Approximate values from a learned model for materials that may not exist (not calculations).

When orthorhombic tin gallium phosphide (Sn2GaP) [#63] is calculated with ML-r²SCAN, the minimum unscreened plasma energy over polarizations is 2.40 eV.

We ran ML-r²SCAN on monoclinic V-Co-Ni compound VCo2Ni8 [#12] and found that its E_coh with spin-orbit coupling is 4.66 eV/atom.

When KHoS2O8 [Pbcn] is calculated with ML-r²SCAN, the largest frequency gap in the phonon band structure is 311 cm^-1.

We ran ML-r²SCAN on monoclinic LiSn7GdMg7O16 [#6] and found that its site magnetic moment (max.) is 7.0 μB.